Estimates from a network trained on simulations (not calculations)

With ML-HSE06 + SOC, we obtain for ZnO/In0.125Ga0.875N on Mg0.125Zn0.875O(0001) (remark: this method failed a lab check) an electron barrier from the first layer into the second of -0.03 eV.

With ML-HSE06 + SOC, we obtain for the Si0.59375Ge0.28125Sn0.125/SiGe (Ge fraction 0.625) heterojunction, strained to GaAs (001) (remark: this method failed a lab check) an electron barrier from the first layer into the second of 0.06 eV.

Calculations on the GaAs/In0.5Al0.25Ga0.25As0.3125P0.6875 heterojunction, strained to InP (001) with ML-HSE06 + SOC (remark: this method failed a lab check) yield an electron barrier from the first layer into the second of 0.33 eV.

With ML-HSE06 + SOC, we obtain for Si0.9375Ge0.03125Sn0.03125/Sn on Si(001) (remark: this method failed a lab check) an electron barrier from the first layer into the second of 0.18 eV.

Calculations on GaSb/InSb on CdTe(001) with ML-HSE06 + SOC (remark: this method failed a lab check) yield an electron barrier from the first layer into the second of -0.02 eV.

With ML-HSE06 + SOC, we obtain for the GaAs/In0.5Al0.5As0.0625P0.9375 heterojunction, strained to GaSb (001) (remark: this method failed a lab check) an electron barrier from the first layer into the second of 0.57 eV.

With ML-HSE06 + SOC, we obtain for the GaN/In0.1875Al0.125Ga0.6875N heterojunction, strained to AlN (0001) (remark: this method failed a lab check) an electron barrier from the first layer into the second of -0.44 eV.

With ML-HSE06 + SOC, we obtain for Hg0.6875Zn0.3125Te/Hg0.6875Cd0.3125S0.0625Te0.9375 on CdS0.0625Te0.9375(001) (remark: this method failed a lab check) an electron barrier from the first layer into the second of -0.17 eV.